Read every value below as a machine-learned estimate of what the stated method would give, not as a calculation or measurement. Some random noise has been added.

At the ML-predicted HSE06 level, the binding energy (energy released when two neutral defects form a neutral pair) for Si substituting for O with P at a site normally held by O as its nearest neighbour in wurtzite BeO is 3.15 eV.
The ML-predicted HSE06 data give the neutral binding energy (referenced to the two isolated neutral defects, positive if pairing is favoured) for a defect pair in bulk hexagonal BN with substitutional Bi on the N site next to an interstitial Cr atom as about 0.14 eV.
System: the first-neighbour pair formed by Al occupying one La site and N occupying one O site in hexagonal La2O3; functional: ML-predicted HSE06; binding energy (drop in energy from two distant neutral defects to one neutral pair): 0.46 eV.
The ML-predicted HSE06 value of the pair binding strength (energy by which the neutral pair lies below its separate neutral constituents) for an interstitial W atom next to one B atom in an interstitial position in wurtzite AlN is 1.59 eV.
For the complex binding energy (sum of the two neutral formation energies minus that of the neutral pair) of the Si monovacancy and a single Na atom replacing Hf side by side in hafnon, HfSiO4, ML-predicted HSE06 yields 3.6 eV.
